Properties predicted by machine learning for real and hypothetical materials (not calculations):

When a-Ga0.7P0.3O1.8 on 4H-SiC is calculated with ML-r²SCAN with hybrid band edges (remark: a learned potential made the glass; this method failed a lab check), the CBO (insulator relative to the semiconductor) is 0.53 eV. We ran ML-r²SCAN with hybrid band edges on amorphous In0.7B0.3O1.09N0.27 on GaN (remark: a learned potential made the glass; this method failed a lab check) and found that its CBO (insulator relative to the semiconductor) is -0.79 eV. We ran ML-r²SCAN with hybrid band edges on a-Nb2Ti2O9 on GaN (remark: a learned potential made the glass; this method failed a lab check) and found that its CBO (insulator relative to the semiconductor) is 0.71 eV. We ran ML-r²SCAN with hybrid band edges on a-TbPrO3 on AlGaAs2 (remark: a learned potential made the glass; this method failed a lab check; 4f levels left out) and found that its CBO (insulator relative to the semiconductor) is 1.09 eV. We ran ML-r²SCAN with hybrid band edges on a-Al0.9Ti0.1O1.55 on 4H-SiC (remark: a learned potential made the glass; this method failed a lab check) and found that its CBO (insulator relative to the semiconductor) is 0.72 eV. We ran ML-r²SCAN with hybrid band edges on a-La2Ti2O7 on In2AsP (remark: a learned potential made the glass; this method failed a lab check) and found that its CBO (insulator relative to the semiconductor) is 2.54 eV. We ran ML-r²SCAN with hybrid band edges on amorphous Si0.9Sc0.1O1.95 on SiGe (remark: a learned potential made the glass; this method failed a lab check) and found that its CBO (insulator relative to the semiconductor) is 3.57 eV. When a-B0.7Ga0.3O1.29N0.14 on SiGe is calculated with ML-r²SCAN with hybrid band edges (remark: a learned potential made the glass; this method failed a lab check), the CBO (insulator relative to the semiconductor) is 2.27 eV.